{"formula": "(100)-oriented Ca3Ge surface", "sg": "Pm-3m", "xc": "ML-r²SCAN", "surface energy γ [J/m^2]": 0.6}
{"formula": "In3Ga2AsPd3W2Se", "sg": "P-1", "case": "(101) surface", "xc": "ML-r²SCAN+D4", "surface energy γ [J/m^2]": 1.0}
{"formula": "CuSn15Te16", "sg": "Fmm2", "case": "(11-1) surface", "xc": "ML-r²SCAN+rVV10", "surface energy γ [J/m^2]": 0.4}
{"formula": "(112)-oriented potassium telluride surface", "sg": "I-42d", "xc": "ML-r²SCAN+rVV10", "surface energy γ [J/m^2]": 0.3}
{"formula": "NiSn2O3", "sg": "P63/mmc", "case": "(30-31) surface", "xc": "ML-r²SCAN+rVV10", "surface energy γ [J/m^2]": 0.6}
{"formula": "(13-1)-oriented PbSF surface", "sg": "C2/m", "xc": "ML-r²SCAN+rVV10", "surface energy γ [J/m^2]": 0.4}
{"formula": "WFeAs4", "sg": "P21/c", "case": "(110) surface", "xc": "ML-r²SCAN", "surface energy γ [J/m^2]": 1.2}
{"formula": "(112)-oriented Sr3Zn7Ga4 surface", "sg": "C2/m", "xc": "ML-r²SCAN", "surface energy γ [J/m^2]": 0.8}